Surrogate-model predictions

Within ML-estimated r²SCAN+rVV10, an Al (110) [Fm3̄m]/OsSi (100) [P2₁3] stack (remark: this method failed a lab check: work of separation) is found to have a work per unit area to separate the interface into two free surfaces of 3.47 J m⁻².

Within ML-estimated r²SCAN+rVV10, a ZrPtGe (001) [Pnma]/Si (111) [Fd3̄m] stack (remark: this method failed a lab check: work of separation) is found to have a work per unit area to separate the interface into two free surfaces of 3.27 J m⁻².

Within ML-estimated r²SCAN+rVV10, a Tl (0001) [P6₃/mmc]/Nb₅Se₄ (110) [I4/m] stack is found to have a work per unit area to separate the interface into two free surfaces of 0.78 J m⁻².

Within ML-estimated r²SCAN+rVV10, Rh (111) on a MoO₂ (100) substrate (remark: this method has passed no lab check, and failed one on pairs that react) is found to have a reversible work per unit area to separate the interface into two free surfaces of 2.14 J m⁻².

Within ML-estimated r²SCAN+rVV10, a ScGe (111) [Cmcm]/Cu₃Au (100) [Pm3̄m] stack is found to have a work per unit area to separate the interface into two free surfaces of 2.68 J m⁻².

Within ML-estimated r²SCAN+rVV10, a LuMg (100) [Pm3̄m]/SmRh (100) [Pm3̄m] stack is found to have a work per unit area to separate the interface into two free surfaces of 3.93 J m⁻².

Within ML-estimated r²SCAN+rVV10, a Cr (100) [Im3̄m]/LiZnN (110) [F4̄3m] stack (remark: this method failed a lab check: work of separation) is found to have a work per unit area to separate the interface into two free surfaces of 2.41 J m⁻².

Within ML-estimated r²SCAN+rVV10, a RhSi (110) [P2₁3]/ThRh₃ (110) [Pm3̄m] stack is found to have a work per unit area to separate the interface into two free surfaces of 4.21 J m⁻².

Within ML-estimated r²SCAN+rVV10, a ZrB₁₂ (111) [Fm3̄m]/CoGa₃ (111) [P4₂/mnm] stack is found to have a work per unit area to separate the interface into two free surfaces of 2.85 J m⁻².

Within ML-estimated r²SCAN+rVV10, Nb (110) on a Mo₂N (001) substrate (remark: this method has passed no lab check, and failed one on pairs that react) is found to have a reversible work per unit area to separate the interface into two free surfaces of 4.13 J m⁻².

Within ML-estimated r²SCAN+rVV10, a MgBe₂N₂ (0001) [P3̄m1]/TbN (100) [Fm3̄m] stack is found to have a work per unit area to separate the interface into two free surfaces of 1.09 J m⁻².

a LiO (112̄0) [P6₃/mmc]/K₂Pt (110) [Fm3̄m] stack was studied in ML-estimated r²SCAN+rVV10, where its work per unit area to separate the interface into two free surfaces equals 1.09 J m⁻².

Within ML-estimated r²SCAN+rVV10, Pnma Co2Si(101) on P63/mmc Ru(10-10) is found to have a work per unit area to separate the interface into two free surfaces of 5.44 J m⁻².

a KMgH₃ (110) [Pm3̄m]/Ca₂SnO₄ (101) [Pbam] stack was studied in ML-estimated r²SCAN+rVV10, where its work per unit area to separate the interface into two free surfaces equals 0.93 J m⁻².

Within ML-estimated r²SCAN+rVV10, Mo (110) on a diamond-structured C (111) substrate (remark: this method failed its lab check) is found to have a reversible work per unit area to separate the interface into two free surfaces of 3.03 J m⁻².

Sc (0001) on a Zr-terminated ZrB₂ (0001) substrate was studied in ML-estimated r²SCAN+rVV10 (remark: this method has passed no lab check, and failed one on pairs that react), where its reversible work per unit area to separate the interface into two free surfaces equals 3.41 J m⁻².

Within ML-estimated r²SCAN+rVV10, a Fe (100) [Im3̄m]/YTaO₄ (001) [P2/c] stack (remark: this method failed a lab check: work of separation) is found to have a work per unit area to separate the interface into two free surfaces of 1.46 J m⁻².

Within ML-estimated r²SCAN+rVV10, Pm-3m NbRh3(111) on Pm-3m PrCd(111) is found to have a work per unit area to separate the interface into two free surfaces of 3.36 J m⁻².

Within ML-estimated r²SCAN+rVV10, a Si₃Ge (110) [P4̄m2] [diamond structure (100)]/SrTiO₃ (100) [Pm3̄m] stack is found to have a work per unit area to separate the interface into two free surfaces of 1.83 J m⁻².

a TiO (201) [C2/m]/CaSe (100) [Fm3̄m] stack was studied in ML-estimated r²SCAN+rVV10 (remark: this method failed a lab check: work of separation), where its work per unit area to separate the interface into two free surfaces equals 0.95 J m⁻².

Within ML-estimated r²SCAN+rVV10, an AlPO₄ (0001) [P3₁21]/SrCl₂ (111) [Fm3̄m] stack is found to have a work per unit area to separate the interface into two free surfaces of 0.89 J m⁻².

Within ML-estimated r²SCAN+rVV10, a NbPd₃ (001) [I4/mmm]/Ba₃In₂O₆ (001) [I4/mmm] stack (remark: this method failed a lab check: work of separation) is found to have a work per unit area to separate the interface into two free surfaces of 2.14 J m⁻².

Within ML-estimated r²SCAN+rVV10, an Ir₃Si (110) [I4/mcm]/SbI₃ (011̄2) [R3̄] stack (remark: this method failed a lab check: work of separation) is found to have a work per unit area to separate the interface into two free surfaces of 2.21 J m⁻².

Within ML-estimated r²SCAN+rVV10, P-62m TaN(10-10) on Pnma BaBr2(100) (remark: this method failed a lab check: work of separation) is found to have a work per unit area to separate the interface into two free surfaces of 1 J m⁻².